Estimates, from a fitted model

Columns: ML-estimated average atomic volume [Å³]; ML-estimated bulk modulus [GPa]; ML-estimated thermal expansion coefficient [×10⁻⁶ K⁻¹]; ML-estimated enthalpy of formation [eV/at.]
Ti2H10Se2O13 = 10.13 31 22.2 -1.44
Cs3FeO6Cl6 = 24.5 16 31.5 -1.12
Lu4Be33Pt16 = 11.44 180 10.5 -0.67
SrYbTl0.7Si4N6.3 = 12.32 160 5.4 -1.37
Si10H8NO3 = 14.98 23 16.5 -0.51
NH14SmC4O8Br2 = 10.86 18 27.1 -1.02
Mn2B3H8Mo6C6Cl = 9.54 130 10.4 -0.22
Cs2Eu6As4Pd3Se20 = 27.2 35 17.1 -1.08
Na3AlFeAsO7 = 12.64 78 12.9 -2.16
Rb7SrGd2B15O30 = 14.57 42 16.5 -2.78
Y4CuO7 = 13.06 140 10.3 -3.37
Ag3YCl6 = 24.7 27 25.2 -1.44
orthorhombic Rb0.4K0.6LiO (Pnma, orthorhombic) = 15.54 38 26.5 -1.64
Bi6H15C6S5O = 15.05 18 21.9 -0.07
PbNb4S8 = 20.4 74 10.6 -1.16
As3FO14Se5 = 14.44 36 18.0 -1.11
Ni3Bi7ClO13 = 15.33 66 13.3 -1.26
NaSrBe2B2O6F = 10.49 80 13.4 -3.01
Co2Ga4Si5O18 = 12.73 100 6.0 -2.58
La21Mn8Sn7Ge12 = 26.9 61 13.2 -0.78
Sr2NiTe3 = 30.5 37 18.0 -1.24
Pr0.05Sm0.95CuTeS = 22.5 69 14.0 -1.34
Al2BeH8 = 11.70 14 16.4 -0.03
Se3SiY = 25.8 37 11.0 -1.34
LiScS2O8 = 12.37 46 12.3 -2.26
Lu0.9Yb0.1Rh3B2 = 12.75 230 8.0 -0.73
AgAu0.98Ni0.02 = 16.81 140 16.6 -0.02
Na4Sm2C5S15 = 21.9 23 22.9 -0.80
K2WOF4 = 16.37 34 24.3 -2.73
RbBr2 = 38.2 11 43.6 -1.35
CsK2Ge17 = 24.1 50 15.7 -0.09
DyH2SO5F = 10.89 63 17.1 -2.26